Surrogate-model predictions

Formula  Symmetry  System  Theory  Result
cubic diamond (C)  -  substitutional oxygen dopant neighboring the potassium interstitial (O_{C}–K_{i})  ML-HSE  binding energy (positive if they attract) (between neutral defects) 4.63 eV
zinc blende GaAs  F-43m, #216  hafnium atom occupying a gallium lattice site neighboring an arsenic-site vacancy (Hf_{Ga}–V_{As})  estimated HSE  binding energy (positive if they attract) (Hf_Ga(+1) + v_As(+1) → Hf_Ga–v_As(+2)) 0.15 eV
beta-Si3N4  P63/m, #176  carbon atom occupying a silicon lattice site neighboring a magnesium atom occupying a silicon lattice site (C_{Si}–Mg_{Si})  ML-estimated HSE  binding energy (positive if they attract) (between neutral defects) 1.6 eV
ferroelectric orthorhombic HfO2  -  copper interstitial neighboring an oxygen interstitial (Cu_{i}–O_{i})  ML-predicted HSE  binding energy (positive if they attract) (Cu_i(+2) + O_i(+1) → Cu_i–O_i(+3)) 0.04 eV
quartz (SiO2)  P3221, #154  carbon atom occupying a silicon lattice site neighboring a strontium atom occupying a silicon lattice site (C_{Si}–Sr_{Si})  ML-estimated HSE  binding energy (positive if they attract) (between neutral defects) 1.93 eV
ZB InP  -  chlorine atom occupying a phosphorus lattice site neighboring the hydrogen interstitial (Cl_{P}–H_{i})  ML-estimated HSE  binding energy (positive if they attract) (Cl_P(0) + H_i(+1) → Cl_P–H_i(+1)) 1.07 eV
monoclinic ZrO2  P21/c, #14  carbon atom occupying a zirconium lattice site neighboring an yttrium atom occupying a zirconium lattice site (C_{Zr}–Y_{Zr})  ML-predicted HSE  binding energy (positive if they attract) (Fermi level at the conduction band's bottom) -0.35 eV
diamond cubic Si  Fd-3m, #227  substitutional bismuth dopant neighboring the chlorine interstitial (Bi_{Si}–Cl_{i})  surrogate HSE  binding energy (positive if they attract) (Bi_Si(+1) + Cl_i(+1) → Bi_Si–Cl_i(+2)) -0.37 eV